LiGd3Cu2O8 (space group C2/m), calculated at 300 K | ML-r2SCAN+U | lattice thermal conductivity κ_pure of isotopically pure material 4.3 W/(m·K)
LaNiIO6 (space group P312), at 300 K | ML-r2SCAN | lattice thermal conductivity κ_pure of isotopically pure material 5.9 W/(m·K)
FrTa3Sb3P3O23 (space group P-1), calculated at 300 K | ML-r2SCAN | lattice thermal conductivity κ_pure of isotopically pure material 2.20 W/(m·K)
RaAlSi4O3N5 (space group Cmc21), calculated at 300 K | ML-r2SCAN | lattice thermal conductivity κ_pure of isotopically pure material 4.2 W/(m·K)
CdTaO3 (space group C2/c), calculated at 300 K | ML-r2SCAN+U | lattice thermal conductivity κ_pure of isotopically pure material 2.28 W/(m·K)
MgYScTe4 (space group P2/m), calculated at 300 K | ML-r2SCAN+rVV10 | lattice thermal conductivity κ_pure of isotopically pure material 3.11 W/(m·K)
GaB31N32 (space group P-43m) | ML-r2SCAN | κL (avg., isotopically pure, 300 K, r2SCAN-BTE) 158 W/(m·K)
C12H13NO5 (space group P21) | ML-r2SCAN | κL (avg., isotopically pure, 300 K, r2SCAN-BTE) 1.23 W/(m·K)
SrScS(SbS4) (space group P-1), calculated at 300 K | ML-r2SCAN | lattice thermal conductivity κ_pure of isotopically pure material 1.26 W/(m·K)
BaSrMgTeO6 (space group F-43m), calculated at 300 K | ML-r2SCAN | lattice thermal conductivity κ_pure of isotopically pure material 2.94 W/(m·K)
NbInB3NO6 (space group P21/c), calculated at 300 K | ML-r2SCAN | lattice thermal conductivity κ_pure of isotopically pure material 2.12 W/(m·K)
RbAgCo2O3 (space group P42/mnm), calculated at 300 K | ML-r2SCAN | lattice thermal conductivity κ_pure of isotopically pure material 1.98 W/(m·K)
Mn2MgHf2O7 (space group P-421m), calculated at 300 K | ML-r2SCAN | lattice thermal conductivity κ_pure of isotopically pure material 3.8 W/(m·K)
Be5PdTe6 (space group P21/m), temperature: 300 | ML-r2SCAN | κL (avg., isotopically pure, 300 K, r2SCAN-BTE) 17.5 W/(m·K)
Hf(OH)Cl (space group Cmc21), temperature: 300 | ML-r2SCAN+rVV10 | κL (avg., isotopically pure, 300 K, r2SCAN-BTE) 12.4 W/(m·K)
mercury thiogallate (space group Cccm), calculated at 300 K | ML-r2SCAN | lattice thermal conductivity κ_pure of isotopically pure material 2.05 W/(m·K)